{"compound": "ordered CaTeSe3", "space_group": "R-3, rhombohedral", "system": "(0001) facet, from the bulk band edges", "method": "ML-r2SCAN+rVV10", "ionisation energy [eV]": 5.82}